Estimates, from a fitted model

For each compound: ML-estimated energy gap [eV]; ML-estimated hardness [gigapascals]
ZnMg2Sr3O6 [C2/m, monoclinic] = 4.90 6.8
Ag2SiCdS4 = 2.72 1.94
Al2GeTe = 1.64 3.90
Te0.6S0.4 = 1.19 0.98
BaC0.95Hf0.05SNI = 3.59 1.37
Hf0.5Ti0.5Se2 = 0.31 1.57
Pb3S2Cl2 = 2.08 0.489
Fe2LiBa2As3 = 0.22 3.20